Estimates for ideal, clean interfaces

SrAg5(11-21)/Y2C(10-14) interface / ML-r2SCAN+rVV10 / ideal work of separation: 1.81 J/m^2
ZrW2(110)/LaGaO3(100) interface / ML-r2SCAN+rVV10 (remark: this method failed a lab check: work of separation) / ideal work of separation: 3.03 J/m^2
hexagonal Co(0001)/cubic La(111) interface / ML-r2SCAN+rVV10 / ideal work of separation: 3.36 J/m^2
Li2Se(110)/AgAlSe2(101) interface / ML-r2SCAN+rVV10 / ideal work of separation: 0.49 J/m^2